Output of a DFT surrogate for materials that may not exist (not calculations):

When CaMg3Sn [Cmcm] is calculated with ML-DFT-r2SCAN, the imaginary part of the dielectric constant due to interband transitions at 3 eV is 11.8. We ran ML-DFT-r2SCAN on Al3Pt3RhSi2 [P-62m] and found that its Debye velocity is 2.82 km/s. When the (11-2) BaCrO4 surface [C2/m] is calculated with ML-DFT-r2SCAN, the energy of filled surface states above the top of the valence band is 0.295 eV. We ran ML-r2SCAN with HSE06 band edges on the point defect Zn_Sb in AgS3SbZn [P212121] (Δμ at the growth limit of lowest defect ΔH_f) (remark: further charges may be stable) and found that its defect formation energy of the +1 charge state for E_F at the valence band edge is 1.13 eV.